Surrogate-model predictions

Sb(0001) on LiYF4(112) (scheelite structure); surrogate r²SCAN+rVV10 (remark: this method failed a lab check: a work of adhesion's change between two substrates); work of separation: 0.23 J/m²
Cmcm Pd3S(001) on Pm-3m TiRe(100); surrogate r²SCAN+rVV10; work of separation: 4.49 J/m²
Pm-3m YMg(110) on P6/mmm LaGa2(0001); surrogate r²SCAN+rVV10; work of separation: 2.58 J/m²
P4/mmm TiAl(001) on Fm-3m Mg2Sn(110); surrogate r²SCAN+rVV10 (remark: this method failed a lab check: work of separation); work of separation: 2.49 J/m²
Pca21 HfO2(100) on I4/mmm Ba4As2O(001); surrogate r²SCAN+rVV10; work of separation: 1.13 J/m²
hexagonal Pt$_2$Ge (10$\bar{1}$0) on orthorhombic BaZnOS (110); surrogate r²SCAN+rVV10 (remark: this method failed a lab check: work of separation); work of separation: 1.37 J/m²
cubic PrB$_6$ (111) on cubic Ba$_2$MgWO$_6$ (111); surrogate r²SCAN+rVV10 (remark: this method failed a lab check: work of separation); work of separation: 1.17 J/m²
rhombohedral CaCN$_2$ (01$\bar{1}$2) on trirutile ZnSb$_2$O$_6$ (101); surrogate r²SCAN+rVV10; work of separation: 1.12 J/m²
F-43m ZnS(111)A on R-3m NaYS2(0001); surrogate r²SCAN+rVV10; work of separation: 0.78 J/m²
Ce(111) on VC(001) (rock salt structure); surrogate r²SCAN+rVV10 (remark: this method has passed no lab check, and failed one on pairs that react); work of separation: 2.94 J/m²
bcc K (110) on tetragonal Ba$_3$SiO$_5$ (112); surrogate r²SCAN+rVV10 (remark: this method failed a lab check: work of separation); work of separation: 0.5 J/m²
orthorhombic GdAlO$_3$ (001) on cubic CeO$_2$ (110); surrogate r²SCAN+rVV10; work of separation: 2.14 J/m²
hexagonal Zr (10$\bar{1}$0) on α-Ta (110); surrogate r²SCAN+rVV10; work of separation: 4.23 J/m²
I4/mmm VNi3(001) on Fm-3m Au(110); surrogate r²SCAN+rVV10; work of separation: 3.39 J/m²
hexagonal AuSn (0001) on tetragonal Ti$_2$N (110); surrogate r²SCAN+rVV10; work of separation: 3.67 J/m²
cubic LaPd$_3$ (100) on pyrite-type PdSb$_2$ (100); surrogate r²SCAN+rVV10; work of separation: 2.42 J/m²